We used a machine-learned model to estimate what the named method would give for every value below; these are not calculations or measurements. Some random noise has been added.

The complex binding energy (sum of the two neutral formation energies minus that of the neutral pair) that estimated HSE06 assigns to Y on the Si sublattice with Co at a site normally held by Ge as its nearest neighbour in SiGe is 1.8 eV.
With estimated r2SCAN+rVV10, the impurity-modified work of separation for an overlayer of Cd(0001) on B-ended HfB2(0001) (aluminium diboride structure) with a sheet density of 1.2e15 S atoms per cm² at the buried interface (remark: this method has passed no lab check, and failed one on pairs that react) is 1.4 J/m2.
The table lists the estimated HSE06 complex binding energy (sum of the two neutral formation energies minus that of the neutral pair) for Cd on the Ge sublattice with one Nb atom in place of a host Ge atom as its nearest neighbour in SiGe (F-43m) as 1.3 eV.
Going by estimated HSE06, the binding energy (drop in energy from two distant neutral defects to one neutral pair) for zinc-blende ZnSe with one Na atom in an interstitial position sitting right next to substitutional Na on the Zn site should be about 3.3 eV.
Estimated HSE06 puts the binding energy (cost of moving the two defects far apart, all species neutral) for an interstitial C atom immediately neighbouring Ta at a site normally held by Ge in SiGe (F-43m) at 3.04 eV.
The value we adopt for the estimated HSE06 pair stabilization energy (energy saved by combining two neutral defects into a neutral complex) of substitutional Sb on the N site immediately neighbouring substitutional Li on the Si site in β-Si3N4 is 5.0 eV.
In estimated r2SCAN+rVV10, the relaxed separation work associated with the AgMg(110)-on-α-MoB-type MoB(112) interface carrying 13.0 C atoms per square nanometre (remark: this method has passed no lab check, and failed one on pairs that react) is 2.0 J/m2.
Estimated r2SCAN segregation energy per atom (most stable interface position minus a position inside the semiconductor) for one Pd atom in an interstitial position at the interface of SiGe(001) with an overlayer of Ni2Si (remark: an idealized interface): -1.56 eV.
